Machine-learning estimates, not calculations

estimated HSE06 run on silicon, magnesium at a substitutional site adjacent to lithium at an interstitial site finished: binding energy E_b (energy released on pairing) for Fermi energy at mid-gap = 1.12 eV
surrogate HSE06 run on 2H-WSe2 (P63/mmc), Sn on W's site next to interstitial Na finished: binding energy E_b (energy released on pairing) for Sn_W′ + Na_i^{•} -> (Sn_W–Na_i)^{×} = 0.42 eV
ML-estimated HSE06 run on gallium arsenide, arsenic-on-gallium antisite defect adjacent to scandium substituting for gallium finished: binding energy E_b (energy released on pairing) for As_Ga^{••} + Sc_Ga^{×} -> (As_Ga–Sc_Ga)^{••} = 0.04 eV
ML-estimated HSE06 run on monoclinic hafnium oxide, strontium substituting for hafnium adjacent to cobalt at an interstitial site finished: binding energy E_b (energy released on pairing) for Fermi energy at the conduction band edge = 0.08 eV